Q: What does ML-r²SCAN with HSE06 band edges give for TiB in contact with 4H-SiC (000-1) (remark: this method failed a lab check)?
A: The electron injection barrier is 0.9 eV.